ML-r2SCAN+rVV10 gives Nb2V4Te4Pb2S9 (P4/nmm) an elastic constant (C13) of 17 GPa. ML-DFT (r2SCAN) predicts that Co2Tm4LaCa (Amm2) has an elastic constant (C13) of 28 GPa. ML-DFT (r2SCAN) gives PuMnRh6Au (Cm) an elastic constant (C13) of 135 GPa. ML-DFT (r2SCAN) predicts that LaTaGeO6 (Cmc21) has an elastic constant (C13) of 102 GPa.